These calculated values have been blurred a little, so none is exact

At the approximate r2SCAN level, vacancy-mediated Cd diffusion on the Zn sublattice in wurtzite ZnO (2- charge state) shows a 3D migration barrier of 1.31 eV.

According to approximate HSE06, the H_i–C_Si center in 4H-SiC has an association energy (positive = bound) for neutral pair from neutral constituents of 2.18 eV.

At the approximate HSE06 level, the Hf_Si–C_O center in low quartz (SiO2) (remark: C_O–Hf_Si(+3) has rearranged away from the named sites; C_O–Hf_Si(+3) may not be converged; the host may rearrange around C_O–Hf_Si(+3)) shows an association energy (positive = bound) for C_O²⁺ + Hf_Si⁰ + h⁺ ⇌ (C_O-Hf_Si)³⁺ of 1.8 eV.

According to approximate r2SCAN, Cl migration by the vacancy mechanism in WS2 (P63/mmc) (bulk 2H, on S's site, paired with a vacancy of S, charge +1) (remark: At the highest saddle the closed shell isn't the lowest electronic state) has a migration barrier at least along [1 0 0] of 3.19 eV.

According to approximate HSE06, Al on Zr's site next to N on O's site in HfZrO4 (Pc) (an ordered alloy) has an association energy (positive = bound) for Al_Zr⁻ + N_O²⁺ ⇌ (Al_Zr-N_O)⁺ of 1.35 eV.

According to approximate HSE06, the N_O–Ge_Y center in C-type Y2O3 has an association energy (positive = bound) for Ge_Y⁻ + N_O⁻ ⇌ (Ge_Y-N_O)²⁻ of 0.55 eV.

At the approximate HSE06 level, C on Ga's site next to Ca on Ga's site in wurtzite GaN (P63mc) shows an association energy (positive = bound) for C_Ga⁺ + Ca_Ga⁻ ⇌ (C_Ga-Ca_Ga)⁰ of 1.49 eV.

At the approximate HSE06 level, the V_Hf–Sn_Hf center in baddeleyite-type HfO2 (remark: the host may rearrange around Sn_Hf–v_Hf(-2); Sn_Hf–v_Hf(-4) may not be converged; Sn_Hf–v_Hf can rearrange into a lower defect) shows a (2-/4-) thermodynamic transition level above the valence band edge of 2.73 eV.

According to approximate HSE06, the Si_La–N_O center in hexagonal La2O3 (remark: the host may rearrange around N_O(+2)) has an association energy (positive = bound) for N_O²⁺ + Si_La⁺ ⇌ (N_O-Si_La)³⁺ of 0.43 eV.

At the approximate HSE06 level, the Zn_Al–S_N center in wurtzite AlN (P63mc, #186) shows a (+/0) thermodynamic transition level above the valence band edge of 0.27 eV.

At the approximate r2SCAN level, interstitial Sb diffusion in ordered crystalline InGaZnO4 (3+ charge state) (remark: In r2SCAN a form with the displaced host atom further from the guest, or the host further rearranged, lies up to 0.3 eV below the lowest compact form) shows a migration barrier height along [0 1 0] of 1.03 eV.

At the approximate HSE06 level, C on O's site next to N on O's site in bixbyite In2O3 (Ia-3) shows an association energy (positive = bound) for Fermi level at the conduction band minimum of 2.58 eV.

According to approximate HSE06, the V_Ga–V_As center in zinc blende GaAs (remark: v_As can rearrange into a lower defect; v_Ga can rearrange into a lower defect) has an association energy (positive = bound) for V_As⁺ + V_Ga³⁻ ⇌ (V_As-V_Ga)²⁻ of 2.02 eV.

According to approximate HSE06, the F_O–F_O center in wurtzite BeO (P63mc, #186) (remark: F_O–F_O(-3) may not be converged) has an association energy (positive = bound) for F_O²⁻ + F_O⁻ ⇌ (F_O-F_O)³⁻ of 1.13 eV.

According to approximate HSE06, the N_Ge–Bi_Ge center in diamond-cubic Ge (Fd-3m, #227) has an association energy (positive = bound) for Fermi level at the conduction band minimum of 1.11 eV.

According to approximate HSE06, the Ti_Ga–Li_Ga center in monoclinic Ga2O3 has a (+/0) thermodynamic transition level above the valence band edge of 1.1 eV.